ML estimates for materials that may not exist (not calculations).

* Cu(111)/LiTaO3(11−20) stack: ML-r²SCAN+rVV10 with HSE06 band edges electron barrier 1.35 eV